Predictions of a model fitted to DFT for real and hypothetical materials:

At the ML-r²SCAN+U level, WMgCaO6 (space group P312, trigonal) shows a static permittivity of 19. At the ML-r²SCAN+U and HSE06 level, MnAc5O10 (space group P1) shows a static permittivity of 20. According to ML-r²SCAN and r²SCAN+rVV10, Ag2TeSe2S (space group Cc) has a static permittivity of 19. According to ML-r²SCAN and r²SCAN+rVV10, HfPbK2S4 (space group C2/c, monoclinic) has a static permittivity of 24. According to ML-HSE06, strontium metaantimonate (space group C2/m, monoclinic) has a static permittivity of 9. According to ML-r²SCAN, with HSE06's ε∞, Ge7SiO16 (space group Fmmm) has a static permittivity of 13. According to ML-r²SCAN+U and PBEsol+U, Mn3Zn2O8 (space group Pmn21, orthorhombic) has a static permittivity of 16. According to ML-r2SCAN, YAlSc2O6 (space group R-3, rhombohedral) has a static permittivity of 19. According to ML-r²SCAN and r²SCAN+rVV10, VCs3S4 (space group I-43m, cubic) has a static permittivity of 7. At the ML-r2SCAN level, KSiNbO5 (space group P21) shows a static permittivity of 15. According to ML-r2SCAN, CrCaBa2O6 (space group Ama2, orthorhombic) has a static permittivity of 17. According to ML-r2SCAN, Zn16S15 (space group I-43m) has a static permittivity of 9.